Estimated by a model fitted to DFT

When calcium in place of one zirconium atom next to a S_O substitution in monoclinic ZrO2 is calculated with ML-predicted HSE06 (remark: shallow levels aren't counted), the energy of the +2/0 transition above the valence band top is 1.89 eV.
When substitutional Se on the O site paired with Al substituting for Hf at nearest-neighbour distance in HfO2 [Pca21] is calculated with ML-predicted HSE06 (remark: shallow levels aren't counted), the transition level for +1/-1 relative to the VBM is 2.18 eV.
We ran ML-predicted HSE06 on a nearest-neighbor pair of a Be atom occupying a Si site and B substituting for Si in α-quartz SiO2 [P3221] (remark: shallow levels aren't counted) and found that its -2/-3 ionization level above the VBM is 4.97 eV.
We ran estimated HSE06 on an extra, interstitial Na atom beside Sc at a Si site in 4H-SiC [P63mc] (remark: shallow levels aren't counted) and found that its +1/0 thermodynamic level (from VBM) is 0.13 eV.
When the first-neighbour pair formed by the C interstitial and one O atom in an interstitial position in zinc-blende GaSb is calculated with estimated HSE06 (remark: shallow levels aren't counted), the thermodynamic charge transition level (+2/0) from the valence band is 0 eV.
We ran surrogate HSE06 on the nearest-neighbour configuration of a single Mn interstitial and a single O interstitial in diamond cubic Si (remark: shallow levels aren't counted) and found that its +2/+1 ionization level above the VBM is 0.2 eV.
When S substituting for O beside a Ba_In substitution in cubic In2O3 is calculated with ML-HSE06 (remark: shallow levels aren't counted), the (+5/+3) level measured from the valence band maximum is 1.18 eV.
We ran ML-HSE06 on Ta on Al's site next to interstitial Li in α-Al2O3 (remark: shallow levels aren't counted) and found that its transition level for 0/-1 relative to the VBM is 6.74 eV.